Machine-learning estimates, not calculations

{"compound": "cubic diamond (carbon)", "system": "complex formed by substitutional magnesium and substitutional calcium", "method": "estimated HSE06 hybrid DFT", "binding energy Eb (energy cost of separating the pair) for (Ca_C-Mg_C)[2+] from Ca_C[+] + Mg_C[+] [eV]": 6.64}
{"compound": "bixbyite In2O3", "space_group": "Ia-3", "system": "Nb on In's site next to S on O's site", "method": "ML-HSE06 hybrid DFT", "binding energy Eb (energy cost of separating the pair) for (Nb_In-S_O)[8+] from Nb_In[2+] + S_O[6+] [eV]": -2.69}
{"compound": "monoclinic hafnium oxide", "space_group": "P21/c, No. 14", "system": "complex formed by the nitrogen interstitial and a hafnium interstitial", "method": "estimated HSE06 hybrid DFT", "binding energy Eb (energy cost of separating the pair) for (Hf_i-N_i)[2−] from Hf_i[+] + N_i[3−] [eV]": 1.61}
{"compound": "4H-silicon carbide", "system": "complex formed by a substitutional palladium impurity at the silicon site and a substitutional aluminum impurity at the carbon site", "method": "ML-estimated HSE06 hybrid DFT", "binding energy Eb (energy cost of separating the pair) for (Al_C-Pd_Si)[2−] from Al_C[−] + Pd_Si[−] [eV]": 0.17}
{"compound": "diamond cubic silicon", "system": "complex formed by the copper interstitial and the cobalt interstitial", "method": "ML-HSE06 hybrid DFT", "binding energy Eb (energy cost of separating the pair) for (Co_i-Cu_i)[2+] from Co_i[+] + Cu_i[+] [eV]": -0.18}
{"compound": "HfZrO4", "space_group": "Pc", "system": "B on Hf's site next to a vacancy of Hf, an ordered alloy", "method": "estimated HSE06 hybrid DFT", "binding energy Eb (energy cost of separating the pair) for neutral pair from neutral constituents [eV]": 1.22}
{"compound": "B4 zinc oxide", "system": "complex formed by the beryllium interstitial and an oxygen vacancy", "method": "ML-estimated HSE06 hybrid DFT", "binding energy Eb (energy cost of separating the pair) for neutral pair from neutral constituents [eV]": 0.34}
{"compound": "theta-alumina", "space_group": "C2/m, No. 12", "system": "complex formed by the chlorine interstitial and a substitutional magnesium impurity at the aluminum site", "method": "ML-predicted HSE06 hybrid DFT", "binding energy Eb (energy cost of separating the pair) for Fermi energy at the conduction band edge [eV]": 0.06}